{"compound": "cesium vanadium chloride (Cs₂VCl₄)", "space_group": "No. 139", "method": "ML-r2SCAN+U+rVV10", "m_e* [m_0]": 2.2}
{"compound": "Na₂PO₃", "space_group": "No. 12", "method": "ML-HSE", "estimated bandgap [eV]": 6.2}
{"compound": "InAsP (93.75% P)/In₀.₆₈₇₅Al₀.₃₁₂₅As₀.₇₅Sb₀.₂₅ interface, pseudomorphic on In₀.₉₃₇₅Ga₀.₀₆₂₅P(001)", "method": "ML-HSE06+SOC", "remark": "this method failed a lab check", "electron barrier from InAs₀.₀₆₂₅P₀.₉₃₇₅ into In₀.₆₈₇₅Al₀.₃₁₂₅As₀.₇₅Sb₀.₂₅ [eV]": 0.1}
{"compound": "CaTiO₃/PbHfO₃ interface, pseudomorphic on Ba₀.₅Pb₀.₅Zr₀.₅Ti₀.₅O₃(001)", "method": "an ML model of a dielectric-dependent hybrid+SOC", "remark": "this method failed a lab check", "hole barrier from CaTiO₃ into PbHfO₃ [eV]": -0.6}
{"compound": "ordered Ca₀.₇₅Ba₀.₂₅Te", "space_group": "No. 65", "method": "ML-r2SCAN+rVV10", "bulk modulus B_0 [GPa]": 39}
{"compound": "trigonal BaMg₂P₂(0001)/tetragonal Pb₂ZrTiO₆(110) [perovskite (100)] interface, fit 2", "method": "ML-r2SCAN+rVV10 with HSE06 band edges", "hole barrier from BaMg₂P₂ into Pb₂ZrTiO₆ [eV]": 1.9}
{"compound": "rubidium oxide (RbO₃)", "space_group": "No. 14", "method": "ML-HSE", "estimated bandgap [eV]": 3.2}
{"compound": "C5H8NO4Tl", "space_group": "P21", "method": "ML-r2SCAN+rVV10", "valence-band hole effective mass [m_0]": 3}
{"compound": "α-Ta", "system": "dilute limit of Sn doping", "method": "ML-r²SCAN", "enthalpy of dissolution of the solute from its elemental form [eV]": -0.4}
{"compound": "amorphous Al₀.₆Y₀.₄O₁.₅/SiGe₃ interface", "method": "ML-r2SCAN with hybrid band edges", "remark": "a learned potential made the glass; this method failed a lab check", "conduction-edge offset (Al₀.₆Y₀.₄O₁.₅ relative to SiGe₃) [eV]": 2.5}
{"compound": "amorphous SiO₁.₄₅N₀.₃₆/GaP interface", "method": "ML-r2SCAN with hybrid band edges", "remark": "a learned potential made the glass; this method failed a lab check", "conduction-edge offset (Si₁O₁.₄₅N₀.₃₆ relative to GaP) [eV]": 3.1}
{"compound": "cubic Ag(111)/rhombohedral TeO₃(011̄2) stack, fit 4", "method": "ML-r2SCAN+rVV10 with HSE06 band edges", "remark": "this method failed a lab check", "φ_Bn [eV]": 0.2}
{"compound": "calcium silver tin sulfide (CaAg₂SnS₄)", "space_group": "No. 23", "method": "ML-r²SCAN", "shear modulus [GPa]": 10}
{"compound": "CdCO₃", "space_group": "No. 167", "system": "(101̄4) surface plane", "method": "ML-r2SCAN+U", "ionization potential [eV]": 6.7}
{"compound": "crystalline Ti₃MoC₄ on an amorphous Al₂O₃ substrate, interfacial oxygen 7 nm⁻²", "method": "ML-r²SCAN", "remark": "a learned potential made the glass; this method failed a lab check", "WF_eff [eV]": 4.5}
{"compound": "orthorhombic BaZnOS(110)/orthorhombic Sr₂Ta₂O₇(010) interface, fit 2", "method": "ML-r2SCAN+rVV10 with HSE06 band edges", "hole barrier from BaZnOS into Sr₂Ta₂O₇ [eV]": 2.7}
{"compound": "Al₀.₃₇₅Ga₀.₆₂₅As₀.₅₆₂₅Sb₀.₄₃₇₅/InAsP (81.25% P) interface, pseudomorphic on In₀.₁₂₅Al₀.₈₇₅Sb(001)", "method": "ML-HSE06+SOC", "remark": "this method failed a lab check", "electron barrier from Al₀.₃₇₅Ga₀.₆₂₅As₀.₅₆₂₅Sb₀.₄₃₇₅ into InAs₀.₁₈₇₅P₀.₈₁₂₅ [eV]": -0.3}
{"compound": "a-SiO₂/(V,Zr)O_x/a-HfO₂ (V:Zr = 75:25 in the interlayer)", "method": "ML-r²SCAN", "remark": "a learned potential made the glass; this method failed a lab check; the HfO2 is largely crystalline", "V_th shift [V]": -0.19}
{"compound": "intermetallic Cu₄Ni₆Ir₃Ru₂", "space_group": "No. 166", "system": "(101̄4) surface plane", "method": "ML-RPBE", "E_ads(H) from RPBE [eV]": -0.5}
{"compound": "ordered In₀.₇₅Ga₁.₂₅O₃", "space_group": "No. 230", "system": "H interstitial defect", "method": "an ML model of the study of a defect (r2SCAN, against HSE06's band edges)", "remark": "further charges may be stable", "defect formation energy E_f (E_F at midgap, most favorable chemical potentials) [eV]": -0.3}
{"compound": "Pd", "space_group": "No. 225", "system": "dilute limit of Ga doping", "method": "ML-r²SCAN", "enthalpy of dissolution of the solute from its elemental form [eV]": -2.0}
{"compound": "Ag2Al2Te3S", "space_group": "C2", "system": "P on S's site", "method": "ML-r2SCAN+rVV10 with HSE06 band edges", "remark": "further charges may be stable", "charge-state transition level (0/-1) referenced to the VBM [eV]": 0.6}
{"compound": "hexagonal Ti(0001)/rhombohedral SmSI(0001) stack", "method": "ML-r2SCAN+rVV10 with HSE06 band edges", "remark": "this method failed a lab check; 4f levels left out", "φ_Bn [eV]": 0.4}
{"compound": "Cr₅Sc₅Mg₃Ca₂O₂₀", "space_group": "No. 7", "system": "neutral Sc-site vacancy, Sc-rich chemical potentials", "method": "ML-r2SCAN+U", "ΔE_f [eV]": 9.3}
{"compound": "ZnV2O6", "space_group": "Pbcn", "system": "Si on V's site", "method": "ML-r2SCAN with HSE06 band edges", "remark": "further charges may be stable", "charge-state transition level (0/-1) referenced to the VBM [eV]": 1.3}
{"compound": "crystalline RuZn on an amorphous HfO₂ substrate, interfacial oxygen 7 nm⁻²", "method": "ML-r²SCAN", "remark": "a learned potential made the glass", "unrelaxed W_ad [J m-2]": 2.5}
{"compound": "single-layer WS₂ contacted by Os(0001)", "method": "ML-r2SCAN+rVV10", "work per unit area to rigidly separate the interface [J m-2]": 1.3}
{"compound": "intermetallic Ba₃Sr₂Ag₃", "space_group": "No. 63", "method": "ML-r²SCAN", "formation enthalpy [eV/atom]": -0.2}
{"compound": "Ti3C2Se", "space_group": "P63/mmc", "system": "(10-10) surface", "method": "ML-r²SCAN", "work function Φ [eV]": 4.0}
{"compound": "CuMg2AsTe2", "space_group": "I-4m2", "system": "As on Te's site, in the growth that favours it most", "method": "ML-r2SCAN+rVV10 with HSE06 band edges", "remark": "further charges may be stable", "midgap formation energy [eV]": 0.7}
{"compound": "mercury tantalum oxide (HgTa₂O₆)", "space_group": "No. 60", "method": "ML-r²SCAN", "isotropic average of the lattice thermal conductivity tensor at 300 K without isotopic disorder (phonon Boltzmann equation, r2SCAN meta-GGA) [W/(m K)]": 2.8}
{"compound": "Hf-Zn-O glass (cation ratio Hf:Zn = 83:17)", "method": "ML-r2SCAN+rVV10", "remark": "a learned potential made the glass", "mass density (ρ) [g/cm3]": 9.1}